Rough figures, taken from calculations and perturbed at random

With approximate r²SCAN, we obtain for migration of the Mn interstitial in 4H-SiC (singly positive) (remark: The lowest form's or the saddle's largest moves, in the smaller cell and then in HSE06, add up to over 0.8 Å, so HSE06's value is less sure; At the highest saddle the closed shell isn't the lowest electronic state; If the spin changes on the way, to 2 unpaired electrons, the barrier in r2SCAN in the smaller cell could be as low as 3.01 eV; If the spin changes on the way, to 4 unpaired electrons, the barrier in r2SCAN could be as low as 2.41 eV; If the spin changes on the way, to 4 unpaired electrons, the barrier in HSE06 could be as low as 2.28 eV) an energy barrier for migration within the (0 0 1) plane of 2.95 eV.